a-La0.57Si0.43O1.715 was studied in ML-r2SCAN+rVV10 (remark: a learned potential made the glass), where its density equals 4.95 g/cm³.
Fe on Li's site in Li4Zn3S5 (I-4m2) was studied in ML-hybrid DFT (HSE06) (remark: further charges may be stable), where its transition level above valence band (+1/0) equals 2.50 eV.
Within ML-DFT (r2SCAN), the (100) surface of Mg2PtGa (Fm-3m) is found to have a work function of 3.65 eV.
Within ML-r2SCAN+rVV10, Bi6GeS9I2 (P-3m1, #164) is found to have a shear modulus of 17.6 GPa.
Within ML-DD-RSH-CAM, interstitial H in Bi2Ti2O7 (C2/m) (remark: further charges may be stable) is found to have a transition level above valence band (+1/0) of 3.52 eV.
Within ML-DFT (r2SCAN), a (210)-oriented As6O13 surface (C2, #5) is found to have a surface energy of 0.56 J/m2.
A neutral S vacancy in Y6GeS5 (C2/m, #12) (at the S-rich extreme) was studied in ML-DFT (r2SCAN), where its formation energy equals 4.80 eV.
P63/mmc Tb(10-10) on I4/m Hf5Te4(110) was studied in ML-r2SCAN+rVV10 (remark: this method failed a lab check), where its work of separation equals 1.72 J/m².
Within ML-DFT (r2SCAN), Th2SiS (R-3m, #166) is found to have a predicted band gap of 0.00 eV.
A neutral Al vacancy in B3AlC (Pm-3m, #221) (at the Al-rich extreme) was studied in ML-DFT (r2SCAN), where its formation energy equals -0.32 eV.
Within ML-r2SCAN+rVV10 with HSE06 band edges, the Al(001)–AlF3(10−10) (rhombohedral trifluoride structure) interface is found to have an electron barrier of 2.12 eV.
magnesium perchlorate (Mg(ClO4)2) (P21/c, #14) was studied in ML-r2SCAN+rVV10, where its electron effective mass equals 0.63 m_e.
Within an ML model of a learned potential, a-AlSiOxNy (Al:Si = 64:36, O:N = 74:26) is found to have a density of 2.83 g/cm³.
C6H12SrO14P2 (P-1) was studied in ML-r2SCAN and r2SCAN+rVV10, where its static dielectric constant equals 4.83.
Fe on Hf's site in HfTiO4 (P-1) was studied in ML-hybrid DFT (HSE06) (remark: further charges may be stable), where its transition level above valence band (+1/0) equals 0.62 eV.
Within ML-DFT (r2SCAN), PdCoZnAl (P4mm, #99) is found to have a bulk modulus of 160 GPa.
Within ML-r2SCAN+rVV10, Sc2SnO5 (P63/mmc, #194) is found to have a predicted band gap of 2.70 eV.
Within ML-DFT (r2SCAN), a dilute Fe solute in nickel (Ni) (P63/mmc, #194) is found to have a heat of solution from its element of -0.24 eV.
Ca2PdGa3Ge4 (P-4m2, #115) was studied in ML-DFT (r2SCAN), where its predicted band gap equals 0.00 eV.
a-Ga0.1Ge0.22Sb0.1Se0.58 was studied in ML-r2SCAN+D3 (remark: a learned potential made the glass), where its predicted gap without tail states equals 1.67 eV.
YCuIn4 (Cmcm, #63) was studied in ML-DFT (r2SCAN), where its bulk modulus equals 68 GPa.
a-Sb0.16Se0.27S0.57 was studied in an ML model of a learned potential, where its density equals 3.45 g/cm³.
Within ML-hybrid DFT (HSE06), a Ge vacancy in PbGe2O6 (P32, #145) (remark: further charges may be stable) is found to have a transition level above valence band (0/-1) of 2.07 eV.
Within ML-r2SCAN+rVV10, Zr and Ra on each other's sites in Ra3Zr2S7 (I4/mmm) (charge: 0) is found to have an energy to exchange two nearby atoms of 3.59 eV.
Within ML-hybrid DFT (HSE06), a (101)-oriented Sr3In2N4 surface (Pnna, #52) (from the bulk band edges) is found to have an ionization potential of 3.20 eV.
Within ML-r2SCAN with HSE06 band edges, the Be2Fe/SiGe(001) interface (remark: this method failed a lab check) is found to have an electron barrier of 0.64 eV.
Within ML-DFT (r2SCAN), Sc6Ni4PtAu (C2, #5) is found to have a predicted band gap of 0.00 eV.
Substitutional O on the P site in HgP2 (P43212, #96) (in the growth regime where the defect forms most readily) was studied in ML-r2SCAN with HSE06 band edges (remark: further charges may be stable), where its formation energy with Fermi level in mid gap equals 1.97 eV.
a (001)-oriented Mg2ZnCrN4 surface (Pmn21, #31) (from the bulk band edges) was studied in ML-DFT (r2SCAN), where its ionization potential equals 4.76 eV.
Within ML-r2SCAN+rVV10 with HSE06 band edges, monolayer ZrNCl on CuZn(110) (remark: this method failed a lab check) is found to have an electron barrier of 0.26 eV.
the TiPt8/O-terminated diamond(001) interface was studied in ML-DFT (r2SCAN), where its interface energy equals -1.18 J/m².
The (100) surface of Cu2WO6 (Pbcn) was studied in ML-RPBE, where its adsorption energy of CO by RPBE equals -0.44 eV.